Estimates, from a fitted model

For each compound: ML-estimated enthalpy of formation ΔH_f [eV per atom]; ML-estimated melting temperature T_m [K]; ML-estimated rigidity [GPa]
Ru2Y: -0.26 2009 43.0
TiAlMgO4F: -3.37 1839 80
Rh3In7: -0.41 1175 49.0
Na3ScS3: -1.65 1279 20.7
Fe1.02Se0.96Te0.04: -0.35 1232 19.8
Cu16.42Si0.4Ge3.6: -0.03 1074 48.4
EuRh: -0.53 1422 26.9
Cu2Hf (P63/mmc): -0.18 1437 52